Estimates, from a fitted model

For each compound: ML-estimated energy gap [eV]; ML-estimated isotropic shear modulus [GPa]; ML-estimated atomic volume [Å³ per atom]; ML-estimated Debye temperature [K]; ML-estimated highest phonon frequency [cm^-1]
Co2S3O9 | 4.19 27 12.54 390 1214
Pnma YLuO3 | 6.08 80 13.55 444 639
Ca0.5Zn0.5CuO2 | 1.34 50 11.45 413 610
P42/mnm Ge0.95Si0.05O2.056H0.112 | 4.96 110 9.62 663 1193
Cs2ZrPd3Se6 | 1.06 12 27.9 155 278
RbZrAgO3 | 3.34 30 17.09 280 677
Ti0.01Sn0.99O | 1.10 27 18.17 311 509
TlFeO6H6 | 2.68 23 9.04 336 3011
triclinic Ta3Ga11O24 (No. 1) | 4.49 73 11.23 476 897
NaGaS2O8 | 6.58 31 11.87 435 1297
Ca3AsI3 | 2.65 18 34.6 214 206
Ni0.5Mn0.5Cl2 | 3.50 13 21.8 225 347
AsNi2O5H | 3.62 47 10.64 451 2037
PbS0.5O0.5 | 1.13 21 23.0 159 327
BiFe0.9Zn0.1O3 | 2.24 40 12.95 308 659
Eu0.4Nd1.6Sn2O7 | 4.03 90 13.27 485 732
Be0.95Zn0.05H2O2 | 6.69 29 7.61 576 3960
Lu0.87Nd0.13PO4 | 8.36 66 11.86 478 1079
Sn5MnSr5O16 | 3.29 80 13.11 489 744
SnZr0.39Ti0.61Se3 | 0.71 19 24.6 197 278
Cr0.85Mn0.15Cl3 | 2.04 13 22.5 233 405
In2HfS5 | 1.59 29 21.3 262 372
FeH6C2SI3 | 2.10 5.8 18.35 158 2720
K3PO4 | 6.10 17 16.42 339 1032
HfTl3.98K0.02S4 | 1.78 9 26.9 124 327
Bi4Zr(SO)4 | 1.11 35 19.15 236 520
Ga0.9B0.1As | 1.40 49 21.6 352 504
RuCeO4 | 0.77 69 12.28 446 683
CuSb0.11Bi0.89S2 | 1.01 24 21.6 225 326
I-4 Mg0.7738Zn0.2862Cu2.07Si0.1Ge0.86Se4 | 1.57 25 22.1 261 358
Cu12As4Se9.75S3.25 | 1.25 17 19.83 208 320
SrAlSi0.6Sn0.4H | 0.56 33 20.5 350 1178